Estimates only: a machine-learned model predicted what each named method would give, and no value below is a calculation or measurement. Some random noise has been added.

[ML-predicted r2SCAN] The interfacial segregation energy (energy at the preferred interface site, taking the semiconductor interior as zero) for Te on a host lattice site at the Si(001) face beneath a layer of TaC (rock salt) (remark: an idealized interface) is -2.01 eV.
Within ML-predicted HSE06, the binding energy (drop in energy from two distant neutral defects to one neutral pair) for a defect pair in SiGe with substitutional Sb on the Ge site next to Bi substituting for Si comes to 0.16 eV.
For SiGe containing the Pd_Si substitutional defect and a single Co atom replacing Ge as nearest neighbours, the ML-predicted HSE06 complex binding energy (sum of the two neutral formation energies minus that of the neutral pair) is 0.6 eV.
For La2O3 (P-3m1) containing N substituting for O and Br occupying one O site as nearest neighbours, the ML-predicted HSE06 binding energy (drop in energy from two distant neutral defects to one neutral pair) is about 3.1 eV.
The ML-predicted r2SCAN+rVV10 relaxed separation work (lower of the values for leaving the impurity on the film or on the substrate) for Ba(110) in contact with Co2Si-type Ni2Si(100) across an interface containing S at a coverage of 1.33 ML (remark: this method has passed no lab check, and failed one on pairs that react) is 0.8 J/m².
The ML-predicted r2SCAN+rVV10 data give the relaxed work of adhesion for a layer of Au(111) on a substrate of tungsten carbide-type MoC(10-10) with C at a coverage of 1/2 ML sandwiched between them (remark: this method has passed no lab check, and failed one on pairs that react) as 1.4 J/m2.
